compound, symmetry, method, elastic tensor component C12 [GPa]
Ba3Sr3Zn6CuS13, R-3m, ML-DFT (r2SCAN), 36
KFe2VS4, #40, ML-DFT (r2SCAN), 15
Sc4PtAg3, #123, ML-DFT (r2SCAN), 80
HoLa2Au4Al, #166, ML-DFT (r2SCAN), 77